Estimates for ideal, clean interfaces

{"compound": "YAlO3 (001)/NdGaO3 (100)", "method": "ML-r2SCAN+rVV10", "interfacial work of separation [J/m2]": 3.41}
{"compound": "AuZn (110)/W5Si3 (110)", "method": "ML-r2SCAN+rVV10", "interfacial work of separation [J/m2]": 3.2}
{"compound": "KZnF3 (110)/LaFeO3 (100)", "method": "ML-r2SCAN+rVV10", "interfacial work of separation [J/m2]": 1.97}
{"compound": "TiN (100)/CaZnF4 (112)", "method": "ML-r2SCAN+rVV10", "remark": "this method failed a lab check: work of separation", "interfacial work of separation [J/m2]": 1.14}
{"compound": "TmTl (110)/HfB12 (111)", "method": "ML-r2SCAN+rVV10", "interfacial work of separation [J/m2]": 3.51}
{"compound": "Zr5Si3 (10-10)/Ti3AlC (100)", "method": "ML-r2SCAN+rVV10", "interfacial work of separation [J/m2]": 3.57}
{"compound": "RbErS2 (0001)/Au2O3 (010)", "method": "ML-r2SCAN+rVV10", "interfacial work of separation [J/m2]": 0.72}
{"compound": "MgAu (100)/TiIr3 (110)", "method": "ML-r2SCAN+rVV10", "interfacial work of separation [J/m2]": 3.58}
{"compound": "Si (111)/Zn2V2O7 (110)", "method": "ML-r2SCAN+rVV10", "interfacial work of separation [J/m2]": 1.97}
{"compound": "Im-3m Na(100) on Pm-3m PrB6(111)", "method": "ML-r2SCAN+rVV10", "interfacial work of separation [J/m2]": 0.84}
{"compound": "Ti2GaN (0001)/RbErS2 (0001)", "method": "ML-r2SCAN+rVV10", "remark": "this method failed a lab check: work of separation", "interfacial work of separation [J/m2]": 0.39}
{"compound": "ThN (111)/Mo2C (101)", "method": "ML-r2SCAN+rVV10", "interfacial work of separation [J/m2]": 3.8}
{"compound": "SrMoO4 (101)/Cu2ZnGeSe4 (101)", "method": "ML-r2SCAN+rVV10", "interfacial work of separation [J/m2]": 0.63}
{"compound": "Pmmm KAuO2(001) on P-3m1 Hf2N2S(0001)", "method": "ML-r2SCAN+rVV10", "interfacial work of separation [J/m2]": 0.31}
{"compound": "ZrTe2 (0001)/TaSi2 (0001)", "method": "ML-r2SCAN+rVV10", "interfacial work of separation [J/m2]": 0.9}
{"compound": "Cu (100)/NaH (100)", "method": "ML-r2SCAN+rVV10", "remark": "this method failed a lab check: work of separation", "interfacial work of separation [J/m2]": 0.88}